Estimated by a model fitted to DFT

Q: What does ML-predicted HSE06 give for the Lu–vacancy complex (Lu_{Hf}–V_{Hf}) in monoclinic HfO₂ (remark: shallow levels aren't counted)?
A: The Ec − ε(0/1-) is 4.59 eV.